{"compound": "Mg2ZnN2", "space_group": "R-3m", "method": "ML-DFT (r2SCAN)", "predicted bandgap energy [eV]": 1.30}
{"compound": "Nb2Ni9Ag", "space_group": "P4/mmm", "method": "ML-DFT (r2SCAN)", "Drude plasma energy ħΩ_p [eV]": 2.44}